Estimates, from a fitted model

# ML-estimated bandgap [eV]; ML-estimated low-frequency dielectric constant
K2CoGe3Se8, 1.84, 9.7
EuScP2O8, 3.72, 9.9
EuMnGe2O6, 2.62, 10.3
Ca0.16Na0.84GaAlSe4, 2.98, 9.0
Cu0.1Ag1.9GeSeS2, 1.66, 11.2
SrErCuTe2.7S0.3, 1.36, 15.1
BiTe0.9S0.1Br, 0.66, 35.1
YNbAs2S6, 1.53, 15.5
SI6, 1.62, 7.3
Sr2HfFe3Te5S2, 0.31, 22.1
rubidium zinc telluride Rb2ZnTe2, 3.08, 7.8
LiSbSe0.4S1.6, 1.28, 39.6
KB5TeO9, 3.97, 6.9
strontium titanium bismuth sulfide SrTi3Bi2S10, 0.83, 58
MnPO3 (C2/m, no. 12), 5.50, 8.5
La1.2Ba2.7IrS6.615Se0.735 (R-3m, no. 166), 1.62, 15.2